Estimates for ideal, clean interfaces

MnAl(001) [P4/mmm] on FeAl₃Si₂(100) [Pbcn] by estimated r²SCAN+rVV10 => work per unit area to separate the interface into two free surfaces 3.3 J m⁻²
Pd₂Si(0001) [P6̄2m] on Sn(100) [I4₁/amd] by estimated r²SCAN+rVV10 => work per unit area to separate the interface into two free surfaces 2.07 J m⁻²
HoTl(100) [Pm3̄m] on ZnGa₂Se₄(100) [I4̄] by estimated r²SCAN+rVV10 (remark: this method failed a lab check: work of separation) => work per unit area to separate the interface into two free surfaces 2.13 J m⁻²
MoB₂(011̄2) [R3̄m] on Ru₂Si(100) [Pnma] by estimated r²SCAN+rVV10 => work per unit area to separate the interface into two free surfaces 4.82 J m⁻²